Approximate values: calculated results with some random noise added.

The approximate PBE0 functional places the trap level E_t − E_v (1+/1-) for the Ge-As pair (Ge(Si)–As(Si)) in alpha-quartz SiO2 at about 4.3 eV.
Note on Sb for Si in plane 4 (site 6, with 4 Si as neighbours) at a contact of amorphous Ti0.50Si0.50 on Si, wide sample 6: segregation energy with respect to a bulk site with approximate r2SCAN (VASP, unrelaxed) is -0.44 eV.
Question: For interstitial Ar (Ar(i)) diffusion in Al2O3 (R-3c, corundum, q = 0) (remark: The lowest form's or the saddle's largest moves, in the smaller cell and then in HSE06, add up to over 0.8 Å, so HSE06's value is less sure), what is the energy barrier for migration within the (0 0 1) plane in approximate HSE06? Answer: 1.5 eV.
For Ga migration by the vacancy mechanism in Ni (Fm-3m, fcc, on Ni's site, paired with a vacancy of Ni), the formation energy of a vacancy expected from approximate r²SCAN is about 1.72 eV.
What does approximate PBE0 give for the pair binding energy (positive if bound) for Zn(Ga)′ + Vac(In)′′ → (Zn(Ga)–Vac(In))′′′ of the vacancy-Zn pair (Vac(In)–Zn(Ga)) in InGaZnO4 (P2/m, ordered alloy) (remark: Zn_Ga–v_In can rearrange into a lower defect)? -0.4 eV.
The short answer is that the approximate HSE06 pair binding energy (positive if bound) for P(S)′ + Ta(Mo)′ + 2 h⁺ → (P(S)–Ta(Mo))× for the Ta-P pair (Ta(Mo)–P(S)) in molybdenite (MoS2) (P63/mmc) is about -0.08 eV.
Density functional theory with approximate HSE06 puts the energy barrier for three-dimensional migration for interstitial As (As(i)) diffusion in GaP (q = +1) at about 0.8 eV.
Approximate r²SCAN puts the upper bound on the migration barrier in the (0 1 0) plane for interstitial Na (Na(i)) diffusion in HfO2 (Pca21, polar orthorhombic, q = +1) (remark: 2 of the search's elastic bands or relaxations gave no result, which could hide a lower path) at about 2.73 eV.
According to approximate HSE06, the pair binding energy (positive if bound) for neutral defects for O on N's site next to interstitial O in beta-Si3N4 (P63/m) (remark: the host may rearrange around O_N(0)) equals 3.70 eV.
The approximate r2SCAN with HSE06 band edges value of the n-type Schottky barrier height for a film of ScNiSi on 4H-SiC(000-1) (remark: this method failed its lab check) is 1.1 eV.
Property: p-type Schottky barrier height; system: a film of RhSn2 on indium phosphide (001) (remark: this method failed its lab check); approximate r2SCAN with HSE06 band edges value: about 0.58 eV.
For Cd in Co at 700 K, the approximate r²SCAN segregation energy at the most favorable site is -1.30 eV.
Result for the vacancy-F pair (Vac(Hf)–F(O)) in HfO2 (Pca21) (remark: F_O–v_Hf(-5) may not be converged; F_O–v_Hf can rearrange into a lower defect), approximate HSE06 level, metastable trap level E_t − E_v (4-/5-): 5.83 eV.
